Estimates for ideal, clean interfaces

Task: estimate the ML-predicted r2SCAN+rVV10 result for CuZn(110) on Sc2O3(110) (bixbyite structure) (remark: this method failed a lab check: a work of adhesion's change between two substrates).
Answer: work of separation 0.9 J/m²

Task: estimate the ML-predicted r2SCAN+rVV10 result for an IrGe(011)/Bi₂Sn₂O₇(110) junction (remark: this method failed a lab check: work of separation).
Answer: work of separation 1.3 J/m²

Task: estimate the ML-predicted r2SCAN+rVV10 result for a NaCl(110)/KF(100) junction.
Answer: work of separation 0.3 J/m²

Task: estimate the ML-predicted r2SCAN+rVV10 result for a Ni(111)/PbBr₂(101) junction (remark: this method failed a lab check: work of separation).
Answer: work of separation 0.9 J/m²